Approximate values from a learned model for known or invented materials (not first-principles results)

ML-r2SCAN run on CsTbF4 (space group P3m1) finished: electronic contribution to the dielectric constant from r2SCAN = 2.2
ML-r2SCAN run on BaLi₂Nd₂Tl₂S₆ (space group P-1) finished: ε∞ = 5.8